Mg6Rh2Ag (Immm) by ML-r2SCAN -> electronic DOS at the Fermi energy 0.396 per eV per atom
Mg8Pd2Cu (C2/m) by ML-r2SCAN -> predicted electronic band gap Eg with SOC included 0.00 eV
Co5LiO8 (R-3m), T = 300 K by ML-r2SCAN+U -> median phonon lifetime (heat-carrying modes) 27.0 ps
Nb3CrPr4 (Immm) by ML-r2SCAN -> ν 0.329